All values below are estimates from a machine-learned model of what the named method would give, not calculations or measurements. Some random noise has been added.

According to ML-estimated r²SCAN+rVV10, the relaxed film-substrate work of separation for the K(110)/TiAl-terminated Ti₃AlC(001) (antiperovskite structure) stack with 1.71 ML of magnesium between the layers (remark: this method has passed no lab check, and failed one on pairs that react) equals 0.58 J/m².
In the ML-estimated r2SCAN description of Bi(0001) deposited over 9.2 atoms of chromium per square nanometre on CoSi₂(110) (fluorite structure) (remark: not checked against measurements), the impurity-modified work of separation is 1.19 J/m².
Based on ML-estimated r²SCAN+rVV10, the interfacial work of separation for the Rh(111)/PtCoO₂(112̄0) (delafossite structure) junction incorporating nitrogen at 0.28 monolayer coverage (remark: this method has passed no lab check, and failed one on pairs that react) is estimated at 2.1 J/m².
System: Rh(001) deposited over 0.83 ML of nitrogen on HfO₂(1̄11) (baddeleyite structure) (remark: this method failed a lab check: a work of adhesion's change between two substrates); functional: ML-estimated r²SCAN+rVV10; relaxed work of separation (impurity left on the energetically preferred surface): about 1.04 J/m².
In the ML-estimated r2SCAN description of an interface holding 5.3 atoms/nm² of manganese between Cr(110) and TiN(110) (rock salt structure) (remark: not checked against measurements), the separation energy per unit area (after relaxation, impurity kept on the side that minimizes the energy) is 5.1 J/m².
With ML-estimated r²SCAN+rVV10, the work of adhesion (energy per area to part the interface into relaxed surfaces, leaving the impurity where the energy is lower) for Cd(0001) in contact with HfO₂(110) (polar orthorhombic hafnia structure) across an interface containing an amount of chlorine equivalent to 0.95 ML (remark: this method failed a lab check: a work of adhesion's change between two substrates) is 0.94 J/m².
For reference, the ML-estimated r²SCAN+rVV10 relaxed work of separation (impurity left on the energetically preferred surface) for an overlayer of La(111) on TaB(111) (CrB structure) with chlorine at a coverage of 1.14 ML at the buried interface (remark: this method has passed no lab check, and failed one on pairs that react) is about 1.83 J/m².
For AgMg(110) on ZrO₂(111) (baddeleyite structure) with 1.2e15 atoms/cm² of fluorine trapped beneath the film (remark: this method failed a lab check: a work of adhesion's change between two substrates), the ML-estimated r²SCAN+rVV10 interfacial work of separation is 1.26 J/m².
Modelling the Sn(100)-on-Ni₂Si(210) (Co2Si structure) interface carrying sulfur at an areal density of 9.7 nm^-2 (remark: not checked against measurements) with ML-estimated r2SCAN, one finds that the relaxed separation work (lower of the values for leaving the impurity on the film or on the substrate) is 0.4 J/m².
